According to ML-r²SCAN+rVV10 with HSE06 band edges, cubic CsPbF3(110) covered by cubic MgRh2O4(100) has a band offset VBM(MgRh2O4) − VBM(CsPbF3) of -0.64 eV.